Estimated by a model fitted to DFT

[ML-r2SCAN+rVV10] Ba3MgNb2O9(0001)/NiPS3(001): work of separation per unit area = 0.57 J/m²
[ML-r2SCAN+rVV10] NbC(100)/Zr(10-11): work of separation per unit area = 3.7 J/m²
[ML-r2SCAN+rVV10] P-3m1 PtTe2(0001) on P-1 Bi4O7(010) (remark: this method failed a lab check: work of separation): work of separation per unit area = 0.28 J/m²
[ML-r2SCAN+rVV10] Pa(110)/Co2FeAl(100): work of separation per unit area = 5.44 J/m²
[ML-r2SCAN+rVV10] RuO2(101)/CdGeAs2(110) (remark: this method failed a lab check: work of separation): work of separation per unit area = 1.12 J/m²
[ML-r2SCAN+rVV10] Y-terminated YB2(11−21) (aluminium diboride structure) covered by Cd(0001) (remark: this method has passed no lab check, and failed one on pairs that react): interface separation energy = 1.61 J/m²
[ML-r2SCAN+rVV10] Pnma YAlO3(001) on Pnma Ca2GeO4(010): work of separation per unit area = 1.84 J/m²
[ML-r2SCAN+rVV10] Ir(111)/CsCl(110) (remark: this method failed a lab check: work of separation): work of separation per unit area = 0.66 J/m²
[ML-r2SCAN+rVV10] Pm-3m TbHg(100) on I4/m Hf5Te4(110): work of separation per unit area = 1.75 J/m²
[ML-r2SCAN+rVV10] P63/mmc NiSb(10-11) on Fd-3m Ag2MoO4(110) (remark: this method failed a lab check: work of separation): work of separation per unit area = 1.39 J/m²
[ML-r2SCAN+rVV10] NiMnSb(100)/TiB(101): work of separation per unit area = 3.82 J/m²
[ML-r2SCAN+rVV10] LaZn(110)/Y2BiO2(101): work of separation per unit area = 1.79 J/m²
[ML-r2SCAN+rVV10] ZrO2(210) (polar orthorhombic hafnia structure) covered by Mg(0001) (remark: this method failed a lab check: a work of adhesion's change between two substrates): interface separation energy = 1.14 J/m²
[ML-r2SCAN+rVV10] TiB2(0001)/Ta2C(0001): work of separation per unit area = 7.75 J/m²
[ML-r2SCAN+rVV10] ZnSe2(100)/SrCuAs(10-10): work of separation per unit area = 0.82 J/m²
[ML-r2SCAN+rVV10] Pd16S7(110)/TaRuSb(110) (remark: this method failed a lab check: work of separation): work of separation per unit area = 3.06 J/m²